Rough figures, taken from calculations and perturbed at random

At the approximate HSE06 level, the Ag<sub>Zn</sub>–V<sub>Zn</sub> center in cubic zinc(II) sulfide (remark: Ag_Zn–v_Zn can rearrange into a lower defect) shows a (-1/-2) double acceptor level below the conduction band of 2.22 eV. According to approximate HSE06, C on Si's site next to a vacancy of Si in diamond cubic Si (Fd-3m) has a (0/-1) acceptor level below the conduction band of 1.03 eV. According to approximate HSE06, the C<sub>N</sub>–Ca<sub>Al</sub> center in wurtzite aluminum nitride (P6<sub>3</sub>mc) (remark: C_N–Ca_Al(+4) may not be converged) has a (+4/0) transition level below the conduction band of 5.23 eV. At the approximate HSE06 level, the La<sub>Hf</sub>–H<sub>i</sub> center in o-hafnium dioxide (Pca2<sub>1</sub>) (remark: the host may rearrange around La_Hf–H_i(+2)) shows a (+2/+1) double donor level below the conduction band of 6.09 eV. At the approximate HSE06 level, the B<sub>Ga</sub>–Ga<sub>i</sub> center in alpha-gallium(III) nitride (remark: the host may rearrange around B_Ga–Ga_i(-1)) shows a (0/-1) acceptor level below the conduction band of -0.33 eV. According to approximate HSE06, the Nb<sub>Zr</sub>–O<sub>i</sub> center in m-zirconium oxide has a (-1/-2) double acceptor level below the conduction band of 1.27 eV. At the approximate HSE06 level, N on O's site next to Y on Ge's site in α-quartz GeO2 (P3121) (remark: N_O–Y_Ge can rearrange into a lower defect; the host may rearrange around N_O–Y_Ge(+1)) shows a donor ionization energy (+1/0) of 2.36 eV. According to approximate HSE06, F on O's site next to a vacancy of O in Si2N2O (Cmc21) (remark: at or just beyond a band edge in HSE06) has a (-2/-3) triple acceptor level below the conduction band of -0.06 eV. According to approximate HSE06, the Li<sub>Ga</sub>–Li<sub>Ga</sub> center in beta-gallia (C2/m) has a (0/-1) acceptor level below the conduction band of 2.07 eV. According to approximate HSE06, the Cl<sub>O</sub>–V<sub>O</sub> center in alpha-aluminium oxide (remark: the host may rearrange around Cl_O–v_O(-1)) has a (0/-1) acceptor level below the conduction band of 1.06 eV. At the approximate HSE06 level, the B<sub>C</sub>–V<sub>C</sub> center in cubic carbon (C) (Fd-3m) shows a (0/-1) acceptor level below the conduction band of 3.53 eV. According to approximate HSE06, the Si<sub>Sc</sub>–Zr<sub>Sc</sub> center in cubic scandium(III) oxide (Ia-3) has a donor ionization energy (+1/0) of 0.95 eV. At the approximate HSE06 level, the Hf<sub>Si</sub>–P<sub>Si</sub> center in β-silicon nitride (P6<sub>3</sub>/m) (remark: some electrons of Hf_Si–P_Si(-5) may be the host's own; Hf_Si–P_Si(-5) may not be converged) shows a (-3/-5) transition level below the conduction band of 0.31 eV. According to approximate HSE06, the F<sub>O</sub>–F<sub>O</sub> center in alpha-beryllia (remark: F_O–F_O(-3) may not be converged) has a (-2/-3) triple acceptor level below the conduction band of 0.67 eV. At the approximate HSE06 level, the point defect Cu<sub>i</sub> in alpha-quartz silicon dioxide (P3<sub>2</sub>21) shows a (+2/+1) double donor level below the conduction band of 6.51 eV.